A fitted model's guesses for known or invented materials

At the ML-PBEsol level, the (100) surface plane of GaHf2TaO8 in I-42m shows a γ_surf of 1.38 J m⁻².
At the ML-r2SCAN+rVV10 level, the (001) surface plane of Mg6Bi2Sb6Pd5Rh3 in I-42d shows a γ_surf of 0.99 J m⁻².
According to ML-r2SCAN, the (01-12) surface plane of ZnAl2P2S in P3m1 has a γ_surf of 0.85 J m⁻².
At the ML-r2SCAN level, the (100) surface plane of NbCu2Al15Ru2 in C2/m shows a γ_surf of 1.44 J m⁻².
At the ML-r2SCAN+rVV10 level, the (11-1) surface plane of C2H4N4 in Cc shows a γ_surf of 0.18 J m⁻².
According to ML-r2SCAN, the (10-11) surface plane of ZrV6Sn4 in R-3m has a γ_surf of 1.54 J m⁻².
According to ML-r2SCAN+rVV10, the (110) surface plane of Cu2MgSnTe4 in P4_2/mcm has a γ_surf of 0.45 J m⁻².
According to ML-r2SCAN, the (101) surface plane of CsCr12Sn4Pb in P2_1 has a γ_surf of 0.78 J m⁻².
At the ML-r2SCAN level, the (110) surface plane of Ba4Bi3Sn20 in Pm-3n shows a γ_surf of 0.43 J m⁻².
At the ML-r2SCAN+rVV10 level, the (110) surface plane of SnGeS2F16 in Pm shows a γ_surf of 0.14 J m⁻².
At the ML-PBEsol level, the (10-1) surface plane of Au5Ge2As3 in P2_1 shows a γ_surf of 0.55 J m⁻².
According to ML-r2SCAN, the (12-31) surface of BiB4N4 in P-3 has a γ_surf of 1.09 J m⁻².